Surrogate-model predictions for real and hypothetical materials (not calculations).

When interstitial Ag in AgYO2 [R-3m] is calculated with ML-HSE (remark: further charges may be stable), the transition level ε(0/+) measured from the VBM is 2.73 eV.